Output of a DFT surrogate:

tetragonal PrSe2Ga2 (I4/mmm, No. 139) was studied in ML-DFT (r2SCAN) (remark: 4f levels left out), where its estimated band gap equals 0.00 eV.
Within ML-DFT (r2SCAN), monoclinic Au3Ru2Sn3Fe4 (P2/m, No. 10) is found to have an estimated band gap of 0.00 eV.
orthorhombic ZnPtNi4 (Cmmm, No. 65) was studied in ML-DFT (r2SCAN), where its estimated band gap equals 0.00 eV.
triclinic Na2NbTlB2WS8 (P-1, No. 2) was studied in ML-r²SCAN+rVV10, where its estimated band gap equals 1.27 eV.
Within ML-DFT (r2SCAN), CaAs4Ga5 (Pmn21) is found to have an estimated band gap of 0.00 eV.
Within ML-DFT (r2SCAN), tetragonal CuW3Rh4 (I4/mmm, No. 139) is found to have an estimated band gap of 0.00 eV.
Within ML-DFT (r2SCAN), orthorhombic ordered Co3Sb0.875P0.125 (Cmcm, No. 63) is found to have an estimated band gap of 0.00 eV.
Within ML-r²SCAN+rVV10, orthorhombic PdSb2O4 (Immm, No. 71) is found to have an estimated band gap of 0.03 eV.